Estimated by a model fitted to DFT

1. ZrO2 (P42/nmc), Ni migration by the interstitial mechanism, tetragonal, charge +3: ML-predicted DFT (r2SCAN) migration barrier 2.5 eV